These calculated values have been blurred a little, so none is exact

monoclinic HfO2, O vacancy complexed with a C substitutional on O by approximate HSE06 hybrid DFT (remark: at or just beyond a band edge in HSE06) -> (2-/3-) charge transition level above the VBM 5.78 eV